Formula	Space group	Case	Functional	Remark	Result
Sn3Pt(0001)	#194	-	ML-r²SCAN	-	work function φ 4.2 eV
Fe15GaSn4	P4/mmm	(113) surface	ML-r²SCAN	-	work function φ 4.5 eV
CsAgBeCl4	#11	-	ML-HSE06	-	predicted VBM–CBM gap 5.2 eV
Sn2VO6	#31	-	ML-r²SCAN+U+rVV10	-	heat of formation -2.1 eV per atom
CuAl	Cmcm	(001) surface	ML-r²SCAN	-	γ_surf 1.3 J/m^2
Y6WO12	R-3	-	ML-r²SCAN	without LO-TO splitting	maximum zone-center phonon frequency (no LO-TO splitting) 799 cm⁻¹
P63/mmc Ru(10-10) on I-42d SiO2(001), fit 4	-	-	ML-r²SCAN+rVV10	this method failed a lab check	ideal work of separation 2.0 J/m^2
melt-quenched amorphous Si14As6Sb3Te64S13 (at.%)	-	-	ML-HSE06	a learned potential made the glass	predicted band gap Eg excluding band-tail states 1.5 eV
stack with a mixed oxide of lutetium (75%) and polonium (25%) between amorphous SiO2 and amorphous HfO2	-	-	ML-r²SCAN	a learned potential made the glass; this method failed a lab check; the HfO2 is largely crystalline	change in threshold voltage -0.61 V
La2GaCrO6	#8	-	ML-HSE06	-	predicted VBM–CBM gap 4.3 eV
Lu12Ta3WO28	#1	-	ML-r²SCAN	-	mh 23 m_e
CoAl3O6	#206	Co_Al–Al_Co double antisite, charge: 0	ML-r²SCAN	-	energy required to interchange two atoms on nearby lattice sites 1.1 eV